# Properties predicted by machine learning for possibly hypothetical materials (not calculations)

When a pair of Y_Zn and Zn_Y antisite defects in Y$_2$ZnS$_4$ thiospinel (charge: 0) is calculated with ML-r2SCAN+rVV10, the energy to exchange two nearby atoms is 1.47 eV.
We ran an ML model of a learned potential on a-(La$_2$O$_3$)$_{0.492}$(SiO$_2$)$_{0.333}$(Ta$_2$O$_5$)$_{0.133}$(Al$_2$O$_3$)$_{0.042}$ and found that its density is 5.81 g/cm³.
We ran ML-HSE06 on YB$_3$S$_6$ in P2$_1$/m and found that its predicted band gap is 2.11 eV.
We ran ML-r2SCAN on GaCr3TiSe8 in R3m and found that its static permittivity is 15.1.
We ran ML-r2SCAN with HSE06 band edges on P on S's site in Lu5GaS9 in P-1 (in the growth that favours it most) (remark: further charges may be stable) and found that its formation energy with Fermi level in mid gap is 1.93 eV.
When Lu$_2$OCl$_4$ in I4/mcm is calculated with ML-r2SCAN (remark: without LO-TO splitting), the top optical phonon is 572 cm-1.
We ran an ML model of the study of adsorption in HSE06 (starting from r2SCAN's structures) on NbAg$_3$ (111) in Pm-3m and found that its adsorption energy of CO by HSE06 is -1.91 eV.
When Ba$_4$TiCo$_8$Ge$_3$O$_{24}$ in P1 is calculated with ML-r2SCAN+U, the mean electron mass is 9.6 m_e.
We ran ML-r2SCAN on Sm$_3$BiO$_6$ (10-11) in R-3 (from the bulk band edges) (remark: 4f levels left out) and found that its ionization energy is 4.22 eV.
When Ac$_2$O$_3$ in P-3m1 is calculated with ML-DD-r2SCANH, the predicted band gap is 5.77 eV.
When RaCu$_2$O$_4$ (114) in I4$_1$/a (from the bulk band edges) is calculated with ML-HSE06, the ionization energy is 6.13 eV.
We ran ML-r2SCAN on Ni5Ga3 on 4H-SiC(0001) and found that its interface energy is 1.45 J/m².